the crystalline Ta₃HfN₄/a-SiO₂ interface was studied in ML-r2SCAN meta-GGA (remark: a learned potential made the glass), where its W_sep (unrelaxed) equals 0.54 J/m2.
AuVO4 in P4/n was studied in ML-r2SCANh, where its high-frequency relative permittivity equals 4.68.